A fitted model's guesses for known or invented materials:

The neutral O vacancy (VO) in hexagonal BaBe4SnO7 (barium beryllium tin oxide) (P63mc) (O-rich) was studied in ML-r2SCAN+rVV10, where its E_f equals 5.82 eV.
The neutral Ag vacancy (VAg) in monoclinic Ag2HfO3 (silver hafnium oxide) (C2/m) (Ag-rich) was studied in ML-r2SCAN meta-GGA, where its E_f equals 0.83 eV.
The neutral I vacancy (VI) in monoclinic Cl3Cs2IRb2 (P21) (I-rich) was studied in ML-r2SCAN+rVV10, where its E_f equals 4.07 eV.
The neutral Ba vacancy (VBa) in orthorhombic La-Ba-Au-Tl compound La3Ba2Au3Tl (Amm2) (Ba-rich) was studied in ML-r2SCAN meta-GGA, where its E_f equals 1.76 eV.